Approximate values from a learned model (not simulated directly)

| formula | symmetry | case | theory | remark | result |
|---|---|---|---|---|---|
| CaGdSc8BiSb6 | #63 | - | ML-DFT (PBEsol) | - | compression modulus 68 GPa |
| Na4Y3BiTe8 | #166 | H interstitial (H_i) | an ML model of the study of a defect (r²SCAN, against HSE06's band edges) | further charges may be stable | formation energy of the defect with the Fermi level at mid-gap, under growth conditions that favour it 1.86 eV |
| Y3BO3N2 | #47 | N-on-O antisite defect (N_O) | ML-HSE06 hybrid DFT | further charges may be stable | transition level ε(0/-) measured from the VBM 0.73 eV |
| Ba(NH2)2 | #14 | - | ML-HSE06 hybrid DFT | - | predicted band gap 3.77 eV |
| Bi0.5La0.5LuO3/CaSnO3, coherently strained to (001)-oriented GdScO3 | - | - | an ML model of a dielectric-dependent hybrid + spin-orbit coupling | this method failed a lab check | conduction band offset ΔE_c (positive if lower in La0.5Bi0.5LuO3) -0.88 eV |
| BeV(BO3)2 | #2 | - | ML-r²SCAN+U | - | hole effective mass 6.3 m0 |
| Rb2KZnCl5 | #140 | - | ML-r²SCAN+rVV10 | - | shear modulus μ 10.9 GPa |
| Ca2Ti3O8 | #12 | Ta on the Ti site (Ta_Ti) | ML-r²SCAN with HSE06 band edges | further charges may be stable | transition level ε(+/0) measured from the VBM 3.80 eV |